Estimated by a model fitted to DFT

{"compound": "InP(110) with a SrY2O4(100) overlayer", "method": "ML-r2SCAN+rVV10", "work of separation [J m⁻²]": 0.54}
{"compound": "P21212 Pd7Se4(100) on I41/amd Mg2NF(101)", "method": "ML-r2SCAN+rVV10", "remark": "this method failed a lab check: work of separation", "work of separation [J m⁻²]": 1.26}
{"compound": "RuAl(110) with a TiAl3(112) overlayer", "method": "ML-r2SCAN+rVV10", "work of separation [J m⁻²]": 4.48}
{"compound": "Ti5Al2C3(0001) with a Ti3O(10-10) overlayer", "method": "ML-r2SCAN+rVV10", "work of separation [J m⁻²]": 3.48}
{"compound": "ScTaO4(110) with a cubic La(100) overlayer", "method": "ML-r2SCAN+rVV10", "remark": "this method failed a lab check: work of separation", "work of separation [J m⁻²]": 1.72}
{"compound": "Li(111) with a HoRh(111) overlayer", "method": "ML-r2SCAN+rVV10", "work of separation [J m⁻²]": 2.2}
{"compound": "I4/mcm Fe2B(001) on P42/nmc ZrO2(001)", "method": "ML-r2SCAN+rVV10", "remark": "this method failed a lab check: work of separation", "work of separation [J m⁻²]": 2.05}
{"compound": "FeB(210) with an In(101) overlayer", "method": "ML-r2SCAN+rVV10", "work of separation [J m⁻²]": 1.74}
{"compound": "TiO2(110) [P4_2/mnm] with an Ag(100) overlayer", "method": "ML-r2SCAN+rVV10", "remark": "this method failed a lab check: work of separation", "work of separation [J m⁻²]": 0.82}
{"compound": "In2S3(001) with a Cu2ZnSnS4(001) overlayer", "method": "ML-r2SCAN+rVV10", "work of separation [J m⁻²]": 0.86}
{"compound": "P42/ncm AuBr(001) on R-3c LaAlO3(10-14)", "method": "ML-r2SCAN+rVV10", "work of separation [J m⁻²]": 0.29}
{"compound": "Pm-3m BaSnO3(110) on Pnma PrScO3(001)", "method": "ML-r2SCAN+rVV10", "work of separation [J m⁻²]": 3}